* C₈H₉Br₃O₂ (P1̄): ML-r2SCAN+rVV10 shifted to the HSE06 gap birefringence at 589 nm 0.21